Formula; Symmetry; Theory; Result
monolayer Bi2Te3 in contact with Bi (01-12); -; ML-r²SCAN+rVV10; unrelaxed W_sep 0.35 J m⁻²
B4V3Zr; P4/mmm; ML-DFT-PBEsol; shear modulus G 184 GPa
AuP3W2; P-6m2; ML-DFT-r2SCAN; bulk elastic modulus 185 GPa
ZrAg2; I4/mmm; ML-DFT-r2SCAN; bulk resistivity at room temperature 21.7 μΩ·cm